Surrogate-model predictions

| Formula | Method | Remark | Work of separation [J/m²] |
|---|---|---|---|
| LaRh(010) grown on Al(111) | ML-predicted r2SCAN+rVV10 | - | 2.08 |
| YGe₃(010) grown on SrMoO₄(101) | ML-predicted r2SCAN+rVV10 | this method failed a lab check: work of separation | 1.01 |
| Ti(0001)/ZrSi(210) (FeB type) interface | ML-predicted r2SCAN+rVV10 | this method has passed no lab check, and failed one on pairs that react | 3.78 |
| Ru(0001)/MoC(10−11) (tungsten carbide type) interface | ML-predicted r2SCAN+rVV10 | this method has passed no lab check, and failed one on pairs that react | 4.66 |
| AgAlSe₂(101) grown on YSF(0001) | ML-predicted r2SCAN+rVV10 | - | 0.72 |
| Rb₂O(111) grown on GaAs(100) | ML-predicted r2SCAN+rVV10 | - | 0.51 |
| InP(111)B grown on Sb₂Te₃(0001) | ML-predicted r2SCAN+rVV10 | - | 0.41 |
| Cs₂PbCl₆(100) grown on CdP₂(010) | ML-predicted r2SCAN+rVV10 | - | 0.37 |